Estimates for ideal, clean interfaces

## I4/mcm CuAl2(211) on R-3m KLaS2(10-14)
ML-predicted r2SCAN+rVV10 results
remark: this method failed a lab check: work of separation
work per unit area to separate the interface into two free surfaces: 0.89 J/m^2

## Cmc21 Ge2ON2(110) on C2/c Nb2O5(100)
ML-predicted r2SCAN+rVV10 results
work per unit area to separate the interface into two free surfaces: 1.84 J/m^2

## BaMoO₃(100) deposited on CuAl₂(110)
ML-predicted r2SCAN+rVV10 results
work per unit area to separate the interface into two free surfaces: 2.24 J/m^2

## K(100) deposited on BaHCl(001)
ML-predicted r2SCAN+rVV10 results
remark: this method failed a lab check: work of separation
work per unit area to separate the interface into two free surfaces: 0.17 J/m^2

## Co₂MnGa(110) deposited on Pt₃Si(11-1)
ML-predicted r2SCAN+rVV10 results
work per unit area to separate the interface into two free surfaces: 3.76 J/m^2

## HfIr₃(111) deposited on BaBr₂(001)
ML-predicted r2SCAN+rVV10 results
remark: this method failed a lab check: work of separation
work per unit area to separate the interface into two free surfaces: 0.93 J/m^2

## RuAl(110) on Si-ended CoSi(111) (FeSi structure)
ML-predicted r2SCAN+rVV10 results
remark: this method has passed no lab check, and failed one on pairs that react
reversible work per unit area to separate the interface into two free surfaces: 3.97 J/m^2

## Cu(100) deposited on K₂PtCl₄(201)
ML-predicted r2SCAN+rVV10 results
remark: this method failed a lab check: work of separation
work per unit area to separate the interface into two free surfaces: 0.43 J/m^2

## InS(010) deposited on SrNiF₆(11-20)
ML-predicted r2SCAN+rVV10 results
work per unit area to separate the interface into two free surfaces: 0.81 J/m^2

## Fddd RuAl2(101) on Pnma Ca2Si(001)
ML-predicted r2SCAN+rVV10 results
work per unit area to separate the interface into two free surfaces: 1.77 J/m^2

## PtSn₂(110) deposited on MgCl₂(0001)
ML-predicted r2SCAN+rVV10 results
remark: this method failed a lab check: work of separation
work per unit area to separate the interface into two free surfaces: 0.22 J/m^2

## FePt(001) deposited on MnIr(110)
ML-predicted r2SCAN+rVV10 results
work per unit area to separate the interface into two free surfaces: 4.73 J/m^2

## Pd₇Se₂(10-1) deposited on Bi₂GeO₅(100)
ML-predicted r2SCAN+rVV10 results
remark: this method failed a lab check: work of separation
work per unit area to separate the interface into two free surfaces: 1.18 J/m^2

## InP(110) deposited on HfS₃(001)
ML-predicted r2SCAN+rVV10 results
work per unit area to separate the interface into two free surfaces: 0.24 J/m^2

## NdSe(100) deposited on OsSb₂(110)
ML-predicted r2SCAN+rVV10 results
remark: this method failed a lab check: work of separation
work per unit area to separate the interface into two free surfaces: 1.29 J/m^2

## VP(10-10) deposited on BaCeO₃(010)
ML-predicted r2SCAN+rVV10 results
remark: this method failed a lab check: work of separation
work per unit area to separate the interface into two free surfaces: 0.95 J/m^2

## La₂BiO₂(101) deposited on NaLuS₂(10-14)
ML-predicted r2SCAN+rVV10 results
remark: this method failed a lab check: work of separation
work per unit area to separate the interface into two free surfaces: 0.92 J/m^2

## ZrRh₃(111) deposited on Sb(0001)
ML-predicted r2SCAN+rVV10 results
work per unit area to separate the interface into two free surfaces: 2.38 J/m^2

## VIr₃(111) deposited on ZrIr₃(100)
ML-predicted r2SCAN+rVV10 results
work per unit area to separate the interface into two free surfaces: 5.35 J/m^2

## cubic La₂O₃(110) deposited on SrSnO₃(001)
ML-predicted r2SCAN+rVV10 results
work per unit area to separate the interface into two free surfaces: 1.78 J/m^2

## Pm-3n Cr3Si(110) on Fd-3m NdPt2(110)
ML-predicted r2SCAN+rVV10 results
work per unit area to separate the interface into two free surfaces: 4.21 J/m^2

## W₂C(101) deposited on CuNbO₃(110)
ML-predicted r2SCAN+rVV10 results
remark: this method failed a lab check: work of separation
work per unit area to separate the interface into two free surfaces: 2.74 J/m^2

## CoPt(001) deposited on NaBr(110)
ML-predicted r2SCAN+rVV10 results
remark: this method failed a lab check: work of separation
work per unit area to separate the interface into two free surfaces: 0.79 J/m^2

## Y₅Si₃(10-10) deposited on Cu(110)
ML-predicted r2SCAN+rVV10 results
work per unit area to separate the interface into two free surfaces: 3.09 J/m^2